an ML model of the study of adsorption in HSE06 (starting from r2SCAN's structures) predicts that the (213) surface of Nb5Si3 (I4/mcm) has an Ead of H using HSE06 of -1.27 eV.
ML-r2SCAN gives As4S(102) (P-42_1c, tetragonal) a r2SCAN-calculated sulfur adsorption energy ΔE_S of -0.08 eV.
ML-r2SCAN gives MnGe7O16(201) (P2/m, monoclinic) a r2SCAN-calculated oxygen adsorption energy ΔE_O of 3.23 eV.
ML-RPBE gives Ta8Cr6GeC3(111) (Fd-3m, cubic) an Ead of H using RPBE of -1.09 eV.
an ML model of the study of adsorption in HSE06+D4 (starting from r2SCAN's structures) predicts that ScBi(001) (P4/nmm, tetragonal) has a ΔE_N* (HSE06+D4) of -0.11 eV.
ML-BEEF-vdW, on RPBE's structures predicts that Y5In4(11-20) (P6_3/mcm, hexagonal) has a H adsorption energy (BEEF-vdW) of -0.98 eV.
ML-r2SCAN gives Li2CuZn2(10-11) (R-3m, rhombohedral) a r2SCAN-calculated fluorine adsorption energy ΔE_F of -2.09 eV.
ML-RPBE gives Ca2Rh2Ge(11-1) (C2/c, monoclinic) an Ead of C using RPBE of 2.29 eV.
an ML model of the study of adsorption in HSE06 (starting from r2SCAN+rVV10's structures) predicts that BaZn2O3(011) (Immm, orthorhombic) has an Ead of H using HSE06 of 0.41 eV.
ML-RPBE gives Ca2CdAs2(110) (I4/mmm, tetragonal) an Ead of H using RPBE of 0.33 eV.
ML-RPBE predicts that AcRhPO(102) (P4/nmm, tetragonal) has an Ead of H using RPBE of -0.03 eV.
an ML model of the study of adsorption in HSE06 (starting from r2SCAN's structures) gives the (100) surface of Ti4BN3 (Pm-3m) an Ead of H using HSE06 of -0.32 eV.
an ML model of the study of adsorption in HSE06+D4 (starting from r2SCAN's structures) gives TaNb2Au(110) (Ama2, orthorhombic) an E_ads of CH3 (HSE06+D4) of -0.51 eV.
ML-RPBE predicts that MgMn4Rh5(110) (P4/mmm, tetragonal) has an Ead of Cl using RPBE of -1.38 eV.
ML-r2SCAN gives ZrB(210) (Pnma, orthorhombic) a r2SCAN-calculated oxygen adsorption energy ΔE_O of -2.84 eV.
ML-r2SCAN gives PrZn2Al2(112) (I4/mmm, tetragonal) a r2SCAN-calculated nitrogen adsorption energy ΔE_N of -1.00 eV.
ML-RPBE gives the (001) surface of LiCu2TaSe4 (P-42m) a RPBE Ead(OOH) of 3.95 eV.
ML-r2SCAN gives the (001) surface of Ga3Ru (P4/mmm) a r2SCAN-calculated adsorption energy E_ads for NH3 of -0.62 eV.
an ML model of the study of adsorption in HSE06 (starting from r2SCAN's structures) predicts that Al3Fe3GeAs2(11-21) (P-62m, hexagonal) has an Ead of O using HSE06 of -1.23 eV.
ML-RPBE predicts that the (10-11) surface of PtTi3Se6 (R-3) has a RPBE Ead(OH) of -0.22 eV.
ML-RPBE predicts that AgRuSbO6(011) (C2/c, monoclinic) has an Ead of H using RPBE of -1.55 eV.
an ML model of the study of adsorption in HSE06+D4 (starting from r2SCAN+rVV10's structures) gives MgZn2Se3(010) (Cc, monoclinic) a ΔE_S* (HSE06+D4) of 0.58 eV.
ML-RPBE gives Sc2GaAlC(101) (P4/mmm, tetragonal) a RPBE Ead(OH) of -1.86 eV.
ML-r2SCAN predicts that the (101) surface of GaZr2(PO4)3 (P21) has a r2SCAN-calculated chlorine adsorption energy ΔE_Cl of -0.53 eV.
ML-RPBE predicts that Pd2NbGa(111) (P4/mmm, tetragonal) has a RPBE Ead(CO) of -1.42 eV.
ML-r2SCAN gives ZrMg3Si2(311) (C2/m, monoclinic) a r2SCAN-calculated fluorine adsorption energy ΔE_F of -2.53 eV.
ML-r2SCAN predicts that CsMg2Zn2P3(120) (Pmmm, orthorhombic) has a r2SCAN-calculated chlorine adsorption energy ΔE_Cl of -1.24 eV.
ML-RPBE gives Ce2Co15Cu2(11-20) (R-3m, rhombohedral) an Ead of H using RPBE of -0.61 eV.
an ML model of the study of adsorption in HSE06+D4 (starting from r2SCAN's structures) predicts that ordered Ba0.5Sr0.5Zn5(112) (Pmmm, orthorhombic) has a ΔE_H* (HSE06+D4) of -0.32 eV.
ML-r2SCAN predicts that Ba3MgIr2O9(10-10) (P6_3/mmc, hexagonal) has a r2SCAN-calculated hydrogen adsorption energy ΔE_H of -1.23 eV.
ML-RPBE gives LuPt3(111) (Pm-3m, cubic) an Ead of O using RPBE of 0.60 eV.
an ML model of the study of adsorption in HSE06 (starting from r2SCAN's structures) predicts that the (001) surface of PrNiBi2 (P4/nmm) has an Ead of H using HSE06 of -0.11 eV.